Predictions of a model fitted to DFT for real and hypothetical materials

We ran ML-r2SCAN on Mn5SiB2 (I4/mcm) and found that its energy of cohesion is 4.57 eV/atom.

We ran ML-r2SCAN+rVV10 on Rh3CoCd4Zn4 (Pm) and found that its energy of cohesion is 3.00 eV/atom.

When the strontium copper gold phosphide Sr₂CuAuP₂ (P6̄m2) is calculated with ML-r2SCAN, the energy of cohesion is 3.94 eV/atom.

When Hf3MoN6 (P-62m) is calculated with ML-r2SCAN, the energy of cohesion is 6.63 eV/atom.

When the Nb-V-W compound Nb₂V₂W₃ (C2/m) is calculated with ML-r2SCAN, the energy of cohesion is 6.64 eV/atom.

We ran ML-r2SCAN+rVV10 on GaSbS₃ (P3̄m1) and found that its energy of cohesion is 3.43 eV/atom.

When Mn2B5 (P63/mmc) is calculated with ML-r2SCAN, the energy of cohesion is 5.59 eV/atom.

When the Mg-Al-Ag compound MgAl₁₀Ag (P1̄) is calculated with ML-r2SCAN, the energy of cohesion is 3.33 eV/atom.

When Au6ZnSn2 (Cmmm) is calculated with ML-r2SCAN, the energy of cohesion is 3.17 eV/atom.

We ran ML-r2SCAN on CoGe₈Cu₂ (C2/m) and found that its energy of cohesion is 3.85 eV/atom.

When Ca₃As₄O₁₂Br₂ (P3̄) is calculated with ML-r2SCAN+rVV10, the energy of cohesion is 4.70 eV/atom.

When the Sc-Ni-Al compound Sc₂Ni₉Al (I4/mmm) is calculated with ML-r2SCAN, the energy of cohesion is 4.86 eV/atom.

When MgPt₃(SeO₄)₆ (R3) is calculated with ML-r2SCAN, the energy of cohesion is 3.72 eV/atom.

When TlAcSiSe₄ (P2₁) is calculated with ML-r2SCAN+rVV10, the energy of cohesion is 4.38 eV/atom.

We ran ML-r2SCAN on Ti₂AlN MAX phase and found that its energy of cohesion is 5.75 eV/atom.

When NaCoPO4 (Pnma) is calculated with ML-r2SCAN+rVV10, the energy of cohesion is 5.14 eV/atom.

When Ca₈SnSe₃O₇ (P2₁2₁2₁) is calculated with ML-r2SCAN, the energy of cohesion is 5.18 eV/atom.

We ran ML-r2SCAN on Y5Ge3 (Cmce) and found that its energy of cohesion is 4.95 eV/atom.

We ran ML-r2SCAN+rVV10 on Rb4BaI6 (R-3c) and found that its energy of cohesion is 3.05 eV/atom.

We ran ML-r2SCAN on CaZr₂Ta₄Sb₃C₉ (P1̄) and found that its energy of cohesion is 6.88 eV/atom.

We ran ML-r2SCAN on NaTi₂Se₂S (P6₃/mmc) and found that its energy of cohesion is 4.52 eV/atom.

We ran ML-r2SCAN on CaScSi₂P₂Pd₂ (Pnma) and found that its energy of cohesion is 4.67 eV/atom.

When the Sc-Rh-Zn compound Sc₅Rh₄Zn (P4/mmm) is calculated with ML-r2SCAN, the energy of cohesion is 5.30 eV/atom.

We ran ML-r2SCAN+rVV10 on the Pb-Sn-Zn compound PbSn₂Zn (I4̄2d) and found that its energy of cohesion is 2.76 eV/atom.